Surrogate-model predictions

formula & theory & remark & interfacial work of separation [J m-2] \\
\hline
BaPd(010)/Bi$_{12}$SiO$_{20}$(100) & ML-r2SCAN+rVV10 & this method failed a lab check: work of separation & 1.3 \\